Estimates for ideal, clean interfaces

* Pm-3m TbHg(111) on C2/m NbAs2(20-1): estimated r2SCAN+rVV10 W<sub>sep</sub> 2.5 J/m^2
* Fd-3m ZnGa2O4(100) on Im-3 IrP3(100): estimated r2SCAN+rVV10 W<sub>sep</sub> 1.89 J/m^2
* TiAl(001)/Cs(111) interface: estimated r2SCAN+rVV10 W<sub>sep</sub> 0.72 J/m^2
* Pd(100)/NiB(111) interface: estimated r2SCAN+rVV10 W<sub>sep</sub> 4.02 J/m^2
* Zn(0001) on PbF2(110) (fluorite structure): estimated r2SCAN+rVV10 (remark: this method failed a lab check: a work of adhesion's change between two substrates) W<sub>sep</sub> 0.34 J/m^2
* Ba<sub>4</sub>Ta<sub>2</sub>O<sub>9</sub>(0001)/hexagonal GaN(0001)B interface: estimated r2SCAN+rVV10 W<sub>sep</sub> 1.94 J/m^2
* Co<sub>2</sub>MnSi(110)/ThNi<sub>2</sub>(10-11) interface: estimated r2SCAN+rVV10 W<sub>sep</sub> 3.45 J/m^2
* Co<sub>2</sub>FeGa(100)/AgCuS(010) interface: estimated r2SCAN+rVV10 (remark: this method failed a lab check: work of separation) W<sub>sep</sub> 2.56 J/m^2
* Fm-3m Rh(110) on R-3m Sr2NBr(10-14): estimated r2SCAN+rVV10 (remark: this method failed a lab check: work of separation) W<sub>sep</sub> 1.78 J/m^2
* Pnma LaFeO3(100) on R-3 CaSnO3(10-14): estimated r2SCAN+rVV10 W<sub>sep</sub> 2.06 J/m^2
* SrRuO<sub>3</sub>(010)/ZnSb(100) interface: estimated r2SCAN+rVV10 (remark: this method failed a lab check: work of separation) W<sub>sep</sub> 1.35 J/m^2
* NdPt<sub>2</sub>(110)/bcc W(110) interface: estimated r2SCAN+rVV10 W<sub>sep</sub> 4.15 J/m^2
* trigonal Pr<sub>2</sub>O<sub>3</sub>(01-11)/CaF<sub>2</sub>(111) interface: estimated r2SCAN+rVV10 W<sub>sep</sub> 1.08 J/m^2
* TiIr<sub>3</sub>(110)/CoSi<sub>2</sub>(111) interface: estimated r2SCAN+rVV10 W<sub>sep</sub> 4.5 J/m^2
* Ir(110)/Cu(111) interface: estimated r2SCAN+rVV10 W<sub>sep</sub> 4.32 J/m^2
* P4/nmm WO3(001) on Fm-3m NaCl(100): estimated r2SCAN+rVV10 W<sub>sep</sub> 0.23 J/m^2